compound, space group, system, method, remark, (0/+1) CTL above the VBM [eV]
AlN, F-43m, S on N's site, ML-HSE06, further charges may be stable, 4.5
ScGaS3, Cmc21, Ga on Sc's site, ML-r2SCAN+rVV10 with HSE06 band edges, further charges may be stable, 0.1
Y2GaMo3As3O18, P-1, O-site vacancy (V_O), ML-HSE06, further charges may be stable, 3.1
phosphorus(III) oxide, P2_1/c, Br-on-O substitution (Br_O), ML-HSE06, further charges may be stable, 2.2
K2GeF6, P-3m1, Cl on F's site, ML-HSE06, further charges may be stable, 1.8
BGa3N4, Cm, N-site vacancy (V_N), ML-r2SCAN with HSE06 band edges, further charges may be stable, 3.0
RbNa(NH2)2, Pnma, Rh interstitial (Rh_i), ML-r2SCAN with HSE06 band edges, further charges may be stable, 2.0
LiMg2AlTeSe2S, R-3m, native S interstitial (S_i), ML-HSE06, further charges may be stable, 0.3